Surrogate-model predictions

Task: estimate the estimated r2SCAN+rVV10 result for the rhombohedral KDyS2(10-14)/cubic BaZrO3(100) interface.
Answer: work of separation 1.45 J/m²

Task: estimate the estimated r2SCAN+rVV10 result for Cmcm Pd3Te2(110) on Pm-3m TiRe(111).
Answer: work of separation 3.99 J/m²

Q: What does estimated r2SCAN+rVV10 give for Fm-3m Co2MnSi(110) on Fm-3m ErSb(100)?
A: The work of separation is 2.15 J/m².

Task: estimate the estimated r2SCAN+rVV10 result for Immm Ti3B4(001) on P-3m1 CaMg2Sb2(10-11) (remark: this method failed a lab check: work of separation).
Answer: work of separation 1.31 J/m²

Q: What does estimated r2SCAN+rVV10 give for Pnma PtSi(011) on Pbam Ti9Se2(010)?
A: The work of separation is 2.27 J/m².

Task: estimate the estimated r2SCAN+rVV10 result for the tetragonal Y2BiO2(101)/tetragonal Ba4As2O(001) interface (remark: this method failed a lab check: work of separation).
Answer: work of separation 1.06 J/m²

Q: What does estimated r2SCAN+rVV10 give for the cubic Rb2PtCl6(100)/monoclinic BiVO4(010) interface?
A: The work of separation is 0.24 J/m².

Task: estimate the estimated r2SCAN+rVV10 result for the orthorhombic YGe3(010)/cubic TiNiSn(110) interface (remark: this method failed a lab check: work of separation).
Answer: work of separation 2.86 J/m²

Task: estimate the estimated r2SCAN+rVV10 result for a film of La(111) on Mo-terminated Mo3Si(001) (A15 structure) (remark: this method has passed no lab check, and failed one on pairs that react).
Answer: work of separation 2.96 J/m²

Task: estimate the estimated r2SCAN+rVV10 result for a film of Al(111) on YAlO3(001) (orthorhombic perovskite structure) (remark: this method failed a lab check: a work of adhesion's change between two substrates).
Answer: work of separation 1.27 J/m²

Task: estimate the estimated r2SCAN+rVV10 result for a film of Be(0001) on C-terminated Ti3AlC(001) (antiperovskite structure) (remark: this method has passed no lab check, and failed one on pairs that react).
Answer: work of separation 2.99 J/m²

Q: What does estimated r2SCAN+rVV10 give for the orthorhombic CoB(210)/cubic Fe(110) interface?
A: The work of separation is 4.86 J/m².

Q: What does estimated r2SCAN+rVV10 give for Cu(001) on SnO2-ended BaSnO3(001) (cubic perovskite structure) (remark: this method failed a lab check: a work of adhesion's change between two substrates)?
A: The work of separation is 1.66 J/m².

Task: estimate the estimated r2SCAN+rVV10 result for a film of Al(111) on LiGaO2(100) (β-NaFeO2 structure) (remark: this method failed a lab check: a work of adhesion's change between two substrates).
Answer: work of separation 1.92 J/m²

Q: What does estimated r2SCAN+rVV10 give for the cubic BaMoO3(110)/cubic Ir(100) interface?
A: The work of separation is 2.33 J/m².

Task: estimate the estimated r2SCAN+rVV10 result for the tetragonal LaOBr(001)/cubic ScAuSn(100) interface.
Answer: work of separation 0.34 J/m²

Task: estimate the estimated r2SCAN+rVV10 result for Os(0001) on PdSi(011) (MnP structure) (remark: this method has passed no lab check, and failed one on pairs that react).
Answer: work of separation 3.75 J/m²

Task: estimate the estimated r2SCAN+rVV10 result for the hexagonal CuS(0001)/trigonal MgBr2(0001) interface (remark: this method failed a lab check: work of separation).
Answer: work of separation 0.34 J/m²

Task: estimate the estimated r2SCAN+rVV10 result for Al(001) on Ti-ended Ti3AlC2(0001) (312 MAX structure) (remark: this method has passed no lab check, and failed one on pairs that react).
Answer: work of separation 3.99 J/m²

Q: What does estimated r2SCAN+rVV10 give for the monoclinic MgV2O6(001)/orthorhombic Si2CN4(100) interface?
A: The work of separation is 1.03 J/m².

Q: What does estimated r2SCAN+rVV10 give for the cubic V3Sb(100)/cubic ZnS(100) interface (remark: this method failed a lab check: work of separation)?
A: The work of separation is 2.36 J/m².

Task: estimate the estimated r2SCAN+rVV10 result for the cubic Rb2Te(111)/tetragonal HfO2(101) interface.
Answer: work of separation 0.3 J/m²

Q: What does estimated r2SCAN+rVV10 give for the rhombohedral Bi(0001)/rhombohedral Al4C3(0001) interface (remark: this method failed a lab check: work of separation)?
A: The work of separation is 0.44 J/m².

Task: estimate the estimated r2SCAN+rVV10 result for the delafossite PtCoO2(01-12)/hexagonal NbN(10-10) interface.
Answer: work of separation 2.37 J/m²